Estimated by a model fitted to DFT

Task: estimate the ML-estimated r²SCAN+rVV10 result for tetragonal tin(IV) fluoride (001) with a monoclinic lithium orthotantalate (001) overlayer.
Answer: work of separation 0.41 J/m²

Task: estimate the ML-estimated r²SCAN+rVV10 result for R3m NiS(11-20) on Cmcm VB(010).
Answer: work of separation 3.58 J/m²

Task: estimate the ML-estimated r²SCAN+rVV10 result for cubic cesium chloride (110) with a hexagonal LaGa2 (10-11) overlayer (remark: this method failed a lab check: work of separation).
Answer: work of separation 0.61 J/m²

Task: estimate the ML-estimated r²SCAN+rVV10 result for hexagonal Pd2Ge (11-21) with a rhombohedral Zr3O (0001) overlayer.
Answer: work of separation 3.83 J/m²

Q: What does ML-estimated r²SCAN+rVV10 give for cubic Ti3InN (100) with a cubic terbium monotelluride (100) overlayer?
A: The work of separation is 2.04 J/m².

Q: What does ML-estimated r²SCAN+rVV10 give for the interface between barium (110) and magnesium fluoride (101) (rutile type) (remark: this method failed a lab check: a work of adhesion's change between two substrates)?
A: The work of separation is 0.56 J/m².

Task: estimate the ML-estimated r²SCAN+rVV10 result for cubic Li2AgSb (110) with a cubic cesium lead bromide (110) overlayer.
Answer: work of separation 0.7 J/m²

Task: estimate the ML-estimated r²SCAN+rVV10 result for cubic ScNi2 (110) with a cubic copper (100) overlayer.
Answer: work of separation 3.77 J/m²

Q: What does ML-estimated r²SCAN+rVV10 give for I4/mcm W5Si3(110) on P63/mcm Hf5Si3(10-10)?
A: The work of separation is 4.26 J/m².

Q: What does ML-estimated r²SCAN+rVV10 give for cubic ScNi2 (100) with a cubic trimolybdenum silicide (110) overlayer?
A: The work of separation is 4.07 J/m².

Task: estimate the ML-estimated r²SCAN+rVV10 result for Pnma TiSi(210) on Pm-3m LiTl(100).
Answer: work of separation 1.47 J/m²

Q: What does ML-estimated r²SCAN+rVV10 give for orthorhombic iron diphosphide (101) with a cubic Nb3Au (100) overlayer (remark: this method failed a lab check: work of separation)?
A: The work of separation is 4 J/m².

Q: What does ML-estimated r²SCAN+rVV10 give for P21/c LaTaO4(100) on Pnma Na2S5(110)?
A: The work of separation is 0.52 J/m².

Task: estimate the ML-estimated r²SCAN+rVV10 result for Pmmn RuB2(100) on R-3m Sr2NI(0001) (remark: this method failed a lab check: work of separation).
Answer: work of separation 0.43 J/m²

Task: estimate the ML-estimated r²SCAN+rVV10 result for trigonal Ge2As2Te5 (0001) with a hexagonal nickel arsenide (10-10) overlayer (remark: this method failed a lab check: work of separation).
Answer: work of separation 0.42 J/m²

Task: estimate the ML-estimated r²SCAN+rVV10 result for Im-3m Ta(110) on P42/n Hf3Ge(110).
Answer: work of separation 4.39 J/m²